Learned estimates of DFT results for known or invented materials (not first-principles results):

We ran ML-r²SCAN with HSE06 band edges on Mg_Ga in YGaO3 (Pnma) (remark: further charges may be stable) and found that its (0/-1) defect level above the top of the valence band is 0.88 eV. We ran ML-DD-RSH-CAM on V_Se in AgGeAsSe3 (Cc) (remark: further charges may be stable) and found that its (0/-1) defect level above the top of the valence band is 1.11 eV. We ran ML-r²SCAN with HSE06 band edges on Ce_V in InVO4 (indium vanadate) (P2/c) (remark: further charges may be stable) and found that its (0/-1) defect level above the top of the valence band is 0.89 eV. We ran ML-r²SCAN+rVV10 with HSE06 band edges on Al vacancy in HgAl2Te4 (I-42m) (remark: further charges may be stable) and found that its (0/-1) defect level above the top of the valence band is 0.46 eV. We ran ML-DD-RSH-CAM on Ge_As in BeSnAsP (I212121) (remark: further charges may be stable) and found that its (0/-1) defect level above the top of the valence band is 0.31 eV. When N on Te's site in GeTe (R3m) is calculated with ML-HSE06 hybrid DFT (remark: further charges may be stable), the (0/-1) defect level above the top of the valence band is 0.00 eV. When N_S in IrSiS (P21/c) is calculated with ML-r²SCAN with HSE06 band edges (remark: further charges may be stable), the (0/-1) defect level above the top of the valence band is 0.29 eV. We ran ML-DD-RSH-CAM on Li_Zn in cubic Zn2Ti3O8 (remark: further charges may be stable) and found that its (0/-1) defect level above the top of the valence band is 1.68 eV. When Bi_O in ScAlTeO6 (P-31c) is calculated with ML-HSE06 hybrid DFT (remark: further charges may be stable), the (0/-1) defect level above the top of the valence band is 3.81 eV. We ran ML-HSE06 hybrid DFT on V_Sr in Sr2Al4PoTe7 (C2) (remark: further charges may be stable) and found that its (0/-1) defect level above the top of the valence band is 0.44 eV. When Cl_Se in In2SnSe4 (Pnma) is calculated with ML-r²SCAN with HSE06 band edges (remark: further charges may be stable), the (0/-1) defect level above the top of the valence band is 1.01 eV. When N on O's site in MgNb2O6 (Pbcn) is calculated with ML-r²SCAN with HSE06 band edges (remark: further charges may be stable), the (0/-1) defect level above the top of the valence band is 2.03 eV. When F vacancy in AlF3 (R-3c) is calculated with ML-DD-RSH-CAM (remark: further charges may be stable), the (0/-1) defect level above the top of the valence band is 9.34 eV. We ran ML-HSE06 hybrid DFT on N_O in Sr2SiO4 (strontium orthosilicate) (I-42d) (remark: further charges may be stable) and found that its (0/-1) defect level above the top of the valence band is 2.86 eV. We ran ML-r²SCAN+rVV10 with HSE06 band edges on C_S in BS (boron monosulfide) (R-3m) (remark: further charges may be stable) and found that its (0/-1) defect level above the top of the valence band is 1.08 eV. We ran ML-HSE06 hybrid DFT on Cr_Sb in SbAsO4 (P21/m) (remark: further charges may be stable) and found that its (0/-1) defect level above the top of the valence band is 2.51 eV. When Nb_Mo in Y2Mo4O15 (P21/c) is calculated with ML-DD-RSH-CAM (remark: further charges may be stable), the (0/-1) defect level above the top of the valence band is 3.03 eV. When P_In in ordered Ga0.5In0.5P (P-4m2) is calculated with ML-r²SCAN with HSE06 band edges (remark: further charges may be stable), the (0/-1) defect level above the top of the valence band is 1.69 eV. We ran ML-r²SCAN with HSE06 band edges on Zr on La's site in LaY7O12 (C2/c) (remark: further charges may be stable) and found that its (0/-1) defect level above the top of the valence band is 5.29 eV. When C on N's site in SrNH (Pnma) is calculated with ML-r²SCAN with HSE06 band edges (remark: further charges may be stable), the (0/-1) defect level above the top of the valence band is 1.62 eV. When Cr_i in LiCrW2O8 (C2/c) is calculated with ML-HSE06 hybrid DFT (remark: further charges may be stable), the (0/-1) defect level above the top of the valence band is 3.60 eV. When N_S in CuGaS2 (copper gallium sulfide) (I-42d) is calculated with ML-r²SCAN with HSE06 band edges (remark: further charges may be stable), the (0/-1) defect level above the top of the valence band is 0.52 eV. We ran ML-r²SCAN with HSE06 band edges on Rb_F in RbMgGaF6 (Imma) (remark: further charges may be stable) and found that its (0/-1) defect level above the top of the valence band is 7.17 eV. When Gd_Na in Na2BeSiSe4 (C2/c) is calculated with ML-r²SCAN+rVV10 with HSE06 band edges (remark: further charges may be stable; 4f levels left out), the (0/-1) defect level above the top of the valence band is 2.81 eV. When P_Cu in Ag2CuPSe4 (I-4) is calculated with ML-HSE06 hybrid DFT (remark: further charges may be stable), the (0/-1) defect level above the top of the valence band is 1.21 eV. When Ti_Al in Al2O3 (alumina) (C2/m) is calculated with ML-HSE06 hybrid DFT (remark: further charges may be stable), the (0/-1) defect level above the top of the valence band is 5.77 eV. When Mg_Y in CaY2S4 (Pnma) is calculated with ML-r²SCAN with HSE06 band edges (remark: further charges may be stable), the (0/-1) defect level above the top of the valence band is 0.36 eV. When Be_O in BaSb2O6 (barium antimonate) (P-31m) is calculated with ML-HSE06 hybrid DFT (remark: further charges may be stable), the (0/-1) defect level above the top of the valence band is 4.34 eV. We ran ML-r²SCAN+rVV10 with HSE06 band edges on N_Te in Te (tellurium) (P3121) (remark: further charges may be stable) and found that its (0/-1) defect level above the top of the valence band is 0.01 eV. When Zn_Ga in ordered GaSb0.75As0.25 (I-42m) is calculated with ML-HSE06 hybrid DFT (remark: further charges may be stable), the (0/-1) defect level above the top of the valence band is 0.00 eV. When N on Si's site in BaSi4O9 (P321) is calculated with ML-HSE06 hybrid DFT (remark: further charges may be stable), the (0/-1) defect level above the top of the valence band is 2.99 eV. We ran ML-DD-RSH-CAM on F_O in CuTiTeO6 (P312) (remark: further charges may be stable) and found that its (0/-1) defect level above the top of the valence band is 3.84 eV.